Estimates, from a fitted model

ML-estimated highest phonon frequency [cm-1]
Sr0.06Ca0.94O: 403
GaNaSe2: 262
ErO3Sr: 640
Cu2SbHO5: 2299
AlGd3H13K: 1607
BaF13KV2: 776
MnCl4: 432
Br6PtRb2: 238
K3AlO3: 707
CsGaO2: 734
Al3S12Sc2Y3: 458
GeH2N6P2Sr: 1928
Co0.7Al2.3O4: 802
CsHgN2S2: 1314
F4NiPt: 545
Sn0.96Al0.04O2: 801
Se11Tl4V2: 364
LaAl3(BSe3)4: 846
CoO4Ta: 883
Ir0.67S0.08Se1.92: 310
KLiYErSe4: 246
K4N4Si19: 645
BCaFe2P3: 728
La0.9Ce0.1: 132
Sr13Ga6N12H8: 1713
Al2Gd6GeS14: 458
CaSe6Sr2W: 298
MnO4Si: 987
F17MgV3: 844
BBa2CoO4 (No. 123): 1200
HoN6: 2305
As3Bi2O12Rb3: 883